Estimated by a model fitted to DFT

| Crystal | Functional | Remark | Work of separation [J/m^2] |
|---|---|---|---|
| P42/n Zr3Ge(100) on P4mm BaTiO3(100) | surrogate r2SCAN+rVV10 | this method failed a lab check: work of separation | 3 |